ML estimates for real and hypothetical materials (not first-principles results)

Compound & Theory & Electron barrier [eV] \\
\hline
film of W(110) on Al-ended LiAlO2(101) & ML-r²SCAN+rVV10 with HSE06 band edges & 2.88 \\
Be(0001) on SiC(110) (zinc blende structure) & ML-r²SCAN+rVV10 with HSE06 band edges & 0.47 \\
film of Li(110) on LaOBr(001) & ML-r²SCAN+rVV10 with HSE06 band edges & 0.51 \\
film of Pt(001) on ZnO(10−10) & ML-r²SCAN+rVV10 with HSE06 band edges & 0.66 \\
film of Sn(100) on Al2SiO5(001) & ML-r²SCAN+rVV10 with HSE06 band edges & 3.49 \\
film of Fe(110) on Ta2O5(111) & ML-r²SCAN+rVV10 with HSE06 band edges & 0.91 \\
V(110) on SiC(10−10) (4H structure) & ML-r²SCAN+rVV10 with HSE06 band edges & 1.43 \\
film of Nb(110) on Li2O(110) & ML-r²SCAN+rVV10 with HSE06 band edges & 2.59 \\
film of Rh(111) on Zr-ended CaZrO3(010) & ML-r²SCAN+rVV10 with HSE06 band edges & 2.71 \\
Al(111) on LaAlO3(11−20) (rhombohedral perovskite structure) & ML-r²SCAN+rVV10 with HSE06 band edges & 1.04 \\
Re(0001) on ScN(001) (rock salt structure) & ML-r²SCAN+rVV10 with HSE06 band edges & -0.24 \\
film of Re(0001) on YOF(0001) & ML-r²SCAN+rVV10 with HSE06 band edges & 2.97 \\
Ce(001) on LaInO3(100) (orthorhombic perovskite structure) & ML-r²SCAN+rVV10 with HSE06 band edges & 0.51 \\
film of Tl(0001) on Mg-ended KMgF3(001) & ML-r²SCAN+rVV10 with HSE06 band edges & 4.08 \\
film of Cd(0001) on SrF2(110) & ML-r²SCAN+rVV10 with HSE06 band edges & 3.66 \\
film of Os(0001) on LaGaO3(120) & ML-r²SCAN+rVV10 with HSE06 band edges & 2.59 \\
film of Nb(110) on Sr-ended SrSnO3(010) & ML-r²SCAN+rVV10 with HSE06 band edges & -0.23 \\
film of Cr(110) on BeO(11−20) & ML-r²SCAN+rVV10 with HSE06 band edges & 4.85 \\
film of Bi(0001) on Bi2O3(−101) & ML-r²SCAN+rVV10 with HSE06 band edges & 1.67 \\
film of Al(001) on YF3(001) & ML-r²SCAN+rVV10 with HSE06 band edges & 3.52 \\
film of Nb(110) on quartz-structured GeO2(0001) & ML-r²SCAN+rVV10 with HSE06 band edges & 0.78 \\
film of Cu(111) on SrF2(111) & ML-r²SCAN+rVV10 with HSE06 band edges & 3.70 \\
film of Al3Sc(111) on LaGaO3(120) & ML-r²SCAN+rVV10 with HSE06 band edges & 1.81 \\
film of CuZn(110) on CdF2(111) & ML-r²SCAN+rVV10 with HSE06 band edges & 0.43 \\
film of Nb(110) on Al2SiO5(101) & ML-r²SCAN+rVV10 with HSE06 band edges & 2.41 \\
film of Mo(110) on YOF(0001) & ML-r²SCAN+rVV10 with HSE06 band edges & 2.55 \\
film of Zn(0001) on SrO(001) & ML-r²SCAN+rVV10 with HSE06 band edges & 2.18 \\
film of Bi(0001) on Sc2Si2O7(110) & ML-r²SCAN+rVV10 with HSE06 band edges & 2.08 \\
film of Mg(0001) on Pb-ended PbTiO3(100) & ML-r²SCAN+rVV10 with HSE06 band edges & 0.75 \\
Mo(110) on Sn-ended SrSnO3(010) (orthorhombic perovskite structure) & ML-r²SCAN+rVV10 with HSE06 band edges & 0.22 \\
film of Nb(110) on MgCO3(10−14) & ML-r²SCAN+rVV10 with HSE06 band edges & 2.14 \\
film of Pb(111) on MgWO4(−111) & ML-r²SCAN+rVV10 with HSE06 band edges & 0.44 \\